Output of a DFT surrogate for known or invented materials (not first-principles results)

With ML-r²SCAN, we obtain for Pd3AuZn8 (C2/m) a B_0 of 129 GPa. Calculations on CoGa3O6 (R3) with ML-r²SCAN yield an estimated band gap of 2.29 eV.